Properties predicted by machine learning for known or invented materials (not first-principles results):

Calculations on Na3Mo(CO3)(PO4) (P21/m) with ML-r2SCAN+U yield a predicted min. direct gap of 2.60 eV. Calculations on Li4Pr5Tl6Sb5S20 (I4) with ML-hybrid DFT (HSE06) (remark: 4f levels left out) yield a predicted min. direct gap of 1.94 eV. Calculations on Li4MgN2 (R-3m) with ML-hybrid DFT (HSE06) yield a predicted min. direct gap of 3.09 eV. With ML-r2SCAN+U+rVV10, we obtain for Cu2NiF6 (P63/m) a predicted min. direct gap of 2.50 eV. With ML-DFT (r2SCAN), we obtain for Cs6Rb2Pu3FeO15 (C2/m) a predicted min. direct gap of 0.74 eV. With ML-r2SCAN+rVV10, we obtain for PtO2(PO2)(PO3) (P21/m) a predicted min. direct gap of 1.77 eV. Calculations on K4MgF6 (R-3c) with ML-r2SCAN+rVV10 yield a predicted min. direct gap of 7.13 eV. Calculations on Zn4OF6 (P1) with ML-DFT (r2SCAN) yield a predicted min. direct gap of 2.86 eV. With ML-DFT (r2SCAN), we obtain for Tl7Cr9S24 (Cm) a predicted min. direct gap of 0.44 eV. Calculations on KYGeS3 (P21/m) with ML-r2SCAN+rVV10 yield a predicted min. direct gap of 1.37 eV. With ML-hybrid DFT (HSE06), we obtain for AlSF (R3m) a predicted min. direct gap of 5.37 eV. With ML-DFT (r2SCAN), we obtain for Cs2AlHF4 (P4/mmm) a predicted min. direct gap of 5.75 eV. Calculations on CoRh2CrO6 (R3) with ML-hybrid DFT (HSE06) yield a predicted min. direct gap of 2.86 eV. Calculations on Ca2SnO4 (Fd-3m) with ML-hybrid DFT (HSE06) yield a predicted min. direct gap of 3.60 eV. Calculations on Cs2TlAlF6 (Fm-3m) with ML-r2SCAN+U yield a predicted min. direct gap of 5.93 eV. With ML-DFT (r2SCAN), we obtain for Nd2MgSnO6 (P21/c) (remark: 4f levels left out) a predicted min. direct gap of 4.88 eV.